Machine-learning estimates, not calculations

Im-3m Ta(110) on P63/mcm Y5Ge3(0001)
functional: ML-estimated r²SCAN+rVV10
work of separation: 3.01 J/m²

tetragonal TiAl(101) with a cubic TiRu(111) overlayer
functional: ML-estimated r²SCAN+rVV10
work of separation: 4.29 J/m²

pyrite-type RuSe2(100) with a fcc Au(100) overlayer
functional: ML-estimated r²SCAN+rVV10
remark: this method failed a lab check: work of separation
work of separation: 1.54 J/m²

cubic LiBr(100) with an orthorhombic LiC(101) overlayer
functional: ML-estimated r²SCAN+rVV10
work of separation: 0.38 J/m²

CuZn(110) on a KBr(001) substrate
functional: ML-estimated r²SCAN+rVV10
remark: this method failed a lab check: a work of adhesion's change between two substrates
work of separation: 0.36 J/m²

TiO2(101) (I4_1/amd) with a cubic ThN(111) overlayer
functional: ML-estimated r²SCAN+rVV10
remark: this method failed a lab check: work of separation
work of separation: 2.9 J/m²

cubic Bi4Si3O12(110) with a cubic Sc2O3(110) overlayer
functional: ML-estimated r²SCAN+rVV10
work of separation: 1.35 J/m²

cubic BP(100) with a tetragonal Ta3B2(100) overlayer
functional: ML-estimated r²SCAN+rVV10
remark: this method failed a lab check: work of separation
work of separation: 5.08 J/m²

cubic NaF(100) with a tetragonal Hf2Si(001) overlayer
functional: ML-estimated r²SCAN+rVV10
remark: this method failed a lab check: work of separation
work of separation: 0.77 J/m²

cubic ScSe(100) with a CsCl-type PrHg(111) overlayer
functional: ML-estimated r²SCAN+rVV10
work of separation: 1.13 J/m²

Fm-3m LaSe(100) on P-4m2 InGaSb2(112) [zincblende (110)]
functional: ML-estimated r²SCAN+rVV10
remark: this method failed a lab check: work of separation
work of separation: 1.02 J/m²

orthorhombic NbB(001) with a trigonal Ag2F(10-10) overlayer
functional: ML-estimated r²SCAN+rVV10
work of separation: 2.93 J/m²

cubic Cs2SnCl6(111) with a SiC(111)A (F-43m) overlayer
functional: ML-estimated r²SCAN+rVV10
work of separation: 0.94 J/m²

tetragonal CoSn2(101) with a TiSi2(001) (Fddd) overlayer
functional: ML-estimated r²SCAN+rVV10
work of separation: 2.24 J/m²

Pnma ZrGe(001) on Im-3m Ra(110)
functional: ML-estimated r²SCAN+rVV10
work of separation: 1.32 J/m²

Pm-3m ZrIr3(110) on P213 RhSi(110)
functional: ML-estimated r²SCAN+rVV10
work of separation: 4.61 J/m²

η′-Cu6Sn5(100) with a hexagonal MnSb(10-11) overlayer
functional: ML-estimated r²SCAN+rVV10
work of separation: 1.67 J/m²

tetragonal BaSrTi2O6(100) [perovskite (110)] with a hexagonal GaN(11-20) overlayer
functional: ML-estimated r²SCAN+rVV10
work of separation: 1.19 J/m²

cubic PtAl(110) with a tetragonal MoO2(100) overlayer
functional: ML-estimated r²SCAN+rVV10
work of separation: 1.93 J/m²

tetragonal Sr4As2O(101) with a fcc Pt(100) overlayer
functional: ML-estimated r²SCAN+rVV10
remark: this method failed a lab check: work of separation
work of separation: 2.44 J/m²

cubic GaN(110) with a perovskite CaSnO3(001) overlayer
functional: ML-estimated r²SCAN+rVV10
work of separation: 2.09 J/m²

C-type Lu2O3(100) with a cubic LuS(100) overlayer
functional: ML-estimated r²SCAN+rVV10
remark: this method failed a lab check: work of separation
work of separation: 1.26 J/m²

Fm-3m YB12(100) on Fd-3m LiGa(111)
functional: ML-estimated r²SCAN+rVV10
work of separation: 1.96 J/m²

orthorhombic FeSe2(010) with a cubic Co2MnSi(111) overlayer
functional: ML-estimated r²SCAN+rVV10
remark: this method failed a lab check: work of separation
work of separation: 2.41 J/m²